In place of calculations or measurements, all entries below give a machine-learned model's estimate of what the named method would yield. Some random noise has been added.

The estimated r2SCAN segregation energy (final minus initial energy as the dopant leaves the semiconductor interior for the best interface site) for Pt at an interstitial site at the Y/Si(110) interface (remark: an idealized interface) is -2.9 eV.
Estimated capture energy (drop in energy on adding one neutral interstitial to the neutral cluster) for the Na_i defect held at a monovacancy with one P substituted in its first shell in Si (Fd-3m) (estimated HSE06): 2.4 eV.
Estimated r2SCAN puts the best-site segregation energy (interface minus semiconductor interior) for the CaGe/Si(110) interface with one S atom in place of a host Si atom (remark: an idealized interface) at -2.54 eV.
Estimated HSE06 puts the neutral-pair binding energy for the first-neighbour pair formed by an extra W atom between lattice sites and the Ca-on-Ge substitution in germanium at about 2.10 eV.
Estimated HSE06 pair binding energy (neutral charge states, negative if unbound) for the Li_i defect and the Mn_Si substitutional defect in adjacent positions in the SiGe, ordered as zinc blende (the real alloy is random) lattice: 1.8 eV.
Entry for the Pd-on-Si substitution with substitutional Se on the O site as its nearest neighbour in orthorhombic Si2N2O: estimated HSE06 pair binding energy (neutral charge states, negative if unbound) = 2.4 eV.
When the nearest-neighbour pair of Hf substituting for In and Cd on the Zn sublattice in InGaZnO4 (P2/m) is treated with estimated HSE06, the pair binding energy (energy of the isolated neutral defects minus that of the neutral pair) is 0.8 eV.
We report the estimated HSE06 defect-pair binding energy for the nearest-neighbour configuration of an extra Pt atom between lattice sites and one C atom in an interstitial position in SiC (P63mc) (remark: all defects neutral) as 2.68 eV.
This section concerns the nearest-neighbour configuration of Cl occupying one F site and the S_i defect in CaF2 (Fm-3m), whose pair stabilization energy (energy saved by combining two neutral defects into a neutral complex) in estimated HSE06 is -0.21 eV.
Estimated r2SCAN+rVV10 predicts the relaxed interfacial work of separation for the Cu(111)/Sc-ended ScB2(0001) (aluminium diboride structure) boundary decorated with 3.9e14 atoms/cm² of Cl (remark: this method has passed no lab check, and failed one on pairs that react) to be about 1.1 J/m².
In estimated HSE06, the pair binding energy (energy of the isolated neutral defects minus that of the neutral pair) associated with zinc-blende ZnTe containing an interstitial Cl atom and a single C atom replacing Te as nearest neighbours is 1.9 eV.
[estimated r2SCAN] The work of separation for MnP-type NiSi(011) coated with Sb(0001), with a sheet density of 1.3e15 B atoms per cm² at the boundary (remark: not checked against measurements) is 0.4 J/m².
The estimated r2SCAN+rVV10 relaxed interfacial work of separation for the Pt(001)/O-ended delafossite-type PdCoO2(0001) boundary decorated with 8.5 atoms of Cl per square nanometre (remark: this method has passed no lab check, and failed one on pairs that react) is 0.36 J/m².
The pair binding strength (energy by which the neutral pair lies below its separate neutral constituents) obtained with estimated HSE06 for P occupying one Sn site next to an interstitial S atom in SnO2 (P42/mnm) is 3.4 eV.
With exchange and correlation described by estimated r2SCAN+rVV10, the relaxed film-substrate work of separation for Y-ended YB2(11-21) (aluminium diboride structure) coated with RuAl(110), with N at a dose of 3.5e14 cm^-2 at the boundary (remark: this method has passed no lab check, and failed one on pairs that react) is 2.0 J/m2.
